Estimated by a model fitted to DFT

With surrogate HSE06, we obtain for C on O's site next to S on O's site in wurtzite ZnO in P63mc a complex binding energy for (C_O–S_O)⁺ formed from C_O⁺ + S_O⁰ (positive means attraction) of 0.86 eV.
With ML-HSE06, we obtain for zirconium substituting for lanthanum complexed with a nitrogen interstitial (Zr_La–N_i) in hexagonal lanthana in P-3m1, trigonal (remark: shallow levels aren't counted) a (2+/0) CTL above the VBM of 2.44 eV.